Output of a DFT surrogate for real and hypothetical materials (not first-principles results)

Q: What does ML-r2SCAN+rVV10 give for the (110) surface of lead(IV) sulfide (space group Pnnm, #58)?
A: The ionization potential is 4.78 eV.

Q: What does ML-DFT-r2SCAN give for the (0001) surface of magnesium tellurite (space group R-3, #148)?
A: The ionization potential is 5.56 eV.

Q: What does ML-DFT-r2SCAN give for the (101) surface of SrLaCuSe3 (space group Pnma)?
A: The ionization potential is 4.96 eV.

Task: estimate the ML-DFT-r2SCAN result for the (100) surface of gallium rhodium oxide GaRh3O6 (space group Pc, #7).
Answer: ionization potential 4.99 eV

Task: estimate the ML-r2SCAN+rVV10 result for the (110) surface of magnesium hafnium selenide Mg2HfSe4 (space group P4122, #91).
Answer: ionization potential 5.98 eV

Task: estimate the ML-r2SCAN+rVV10 result for the (01-11) surface of K2AgHgPSe (space group P-3m1).
Answer: ionization potential 3.69 eV

Task: estimate the ML-DFT-r2SCAN result for the (11-20) surface of ordered MgGaAlAs2Se0.5S0.5 (space group P3m1, #156).
Answer: ionization potential 5.46 eV

Q: What does ML-r2SCAN+rVV10 give for the (11-26) surface of PtBrCl (space group R-3m, #166)?
A: The ionization potential is 6.25 eV.